Estimates, from a fitted model

# ML-estimated mean atomic volume [Å³]; ML-estimated Debye temperature [K]; ML-estimated melting point [K]; ML-estimated formation enthalpy [eV/atom]
Na10SrGe12: 26 240 810 -0.23
CsSn3As3: 32 170 840 -0.31
O4Ge0.02Si0.98: 14.9 350 470 -1.7
Ce0.2Pb0.8MnO3: 12.3 350 1400 -1.9
CaCoF6: 13.0 290 680 -2.7
CdF6PdRb: 16.2 240 950 -2.2
BaEu2NiSe5: 25 200 1400 -1.6
Na4Al3Si3FO12: 13.0 550 1600 -3.1